Estimates for ideal, clean interfaces

compound & functional & remark & W$_{sep}$ [J/m²] \\
\hline
SiC$_2$N$_4$(110) (Pn$\bar{3}$m)/TlInS$_2$(0001) (P6$_3$/mmc) stack & estimated r2SCAN+rVV10 & - & 0.17 \\
P42/mnm CrO2(110) on Im-3m V(110) & estimated r2SCAN+rVV10 & - & 4.41 \\
AlInN$_2$(100) (Pmc2$_1$) [wurtzite (11-20)]/LaScO$_3$(001) (Pnma) stack & estimated r2SCAN+rVV10 & - & 2.52 \\
Pm-3m Ba3SnO(100) on Pm-3m TiTc(110) & estimated r2SCAN+rVV10 & - & 2.05 \\
Cu(111) (Fm$\bar{3}$m)/YOF(01$\bar{1}$2) (R$\bar{3}$m) stack & estimated r2SCAN+rVV10 & this method failed a lab check: work of separation & 0.82 \\
IrGe(011) (Pnma)/Cu$_3$Sn(100) (Pmmn) stack & estimated r2SCAN+rVV10 & - & 2.36 \\
MnO$_2$(100) (P4$_2$/mnm)/SrBiO$_3$(010) (P2$_1$/c) stack & estimated r2SCAN+rVV10 & - & 2 \\
Ni(001)/Ta-terminated Ta$_2$N(0001) interface & estimated r2SCAN+rVV10 & this method has passed no lab check, and failed one on pairs that react & 5.65 \\
Mo$_3$B$_2$(100) (P4/mbm)/PtGeSe(010) (Pca2$_1$) stack & estimated r2SCAN+rVV10 & this method failed a lab check: work of separation & 2.65 \\
P312 SrGeTeO6(0001) on I41/a BaAu2O4(110) & estimated r2SCAN+rVV10 & - & 1.03 \\
Zr(0001) (P6$_3$/mmc)/TmAu(111) (Pm$\bar{3}$m) stack & estimated r2SCAN+rVV10 & - & 2.78 \\
GaAs(110) (F$\bar{4}$3m)/CdO(100) (Fm$\bar{3}$m) stack & estimated r2SCAN+rVV10 & - & 0.68 \\
LaRh(010) (Cmcm)/TaRu(101) (P4/mmm) stack & estimated r2SCAN+rVV10 & - & 2.91 \\
Zr$_3$AlN(001) (Cmcm)/CoGa$_3$(100) (P4$_2$/mnm) stack & estimated r2SCAN+rVV10 & - & 2.89 \\
P63/mmc MoS2(0001) on P-3m1 Ge2As2Te5(0001) & estimated r2SCAN+rVV10 & - & 0.31 \\
DyH$_2$(110) (Fm$\bar{3}$m)/BaSnO$_3$(110) (Pm$\bar{3}$m) stack & estimated r2SCAN+rVV10 & this method failed a lab check: work of separation & 2.15 \\
PrMg(100) (Pm$\bar{3}$m)/Pd(100) (Fm$\bar{3}$m) stack & estimated r2SCAN+rVV10 & - & 4.25 \\
Pnma K2SO4(001) on P-3m1 SrMg2Sb2(10-11) & estimated r2SCAN+rVV10 & - & 0.41 \\
Immm Nb3B4(001) on Fm-3m SrTe(100) & estimated r2SCAN+rVV10 & this method failed a lab check: work of separation & 1.18 \\
RuP$_2$(101) (Pnnm)/PdSe$_2$(001) (Pbca) stack & estimated r2SCAN+rVV10 & - & 1.22 \\
P63/mmc Hf2S(0001) on Fm-3m PbSe(111) & estimated r2SCAN+rVV10 & this method failed a lab check: work of separation & 2.96 \\
MgPd(100) (Pm$\bar{3}$m)/Ni(100) (Fm$\bar{3}$m) stack & estimated r2SCAN+rVV10 & - & 3.19 \\
Ti$_8$C$_5$(01$\bar{1}$5) (R$\bar{3}$m)/K$_2$PtS$_2$(011) (Immm) stack & estimated r2SCAN+rVV10 & this method failed a lab check: work of separation & 1.07 \\
I-4 Zr3Te(101) on I41/amd TaBO4(100) & estimated r2SCAN+rVV10 & this method failed a lab check: work of separation & 1.85 \\
PaAs(100) (Fm$\bar{3}$m)/CoGe$_2$(110) (Cmce) stack & estimated r2SCAN+rVV10 & - & 2.76 \\
YPt$_2$(111) (Fd$\bar{3}$m)/SiS$_2$(100) (Ibam) stack & estimated r2SCAN+rVV10 & this method failed a lab check: work of separation & 1.81 \\
Pnma HfSi(001) on Ama2 Sr2SnS4(010) & estimated r2SCAN+rVV10 & this method failed a lab check: work of separation & 1.05 \\
SrNbO$_3$(101) (Pnma)/YP(100) (Fm$\bar{3}$m) stack & estimated r2SCAN+rVV10 & - & 1.96 \\
BeS(110) (F$\bar{4}$3m)/ScTaO$_4$(010) (P2/c) stack & estimated r2SCAN+rVV10 & - & 0.56 \\
WP$_2$(021) (Cmc2$_1$)/Ag(111) (Fm$\bar{3}$m) stack & estimated r2SCAN+rVV10 & - & 1.55 \\
Pm-3m LaZn(110) on I4/mcm Hf2Ge(112) & estimated r2SCAN+rVV10 & - & 2.64 \\
K$_2$Te(110) (Fm$\bar{3}$m)/RbF(100) (Fm$\bar{3}$m) stack & estimated r2SCAN+rVV10 & - & 0.24 \\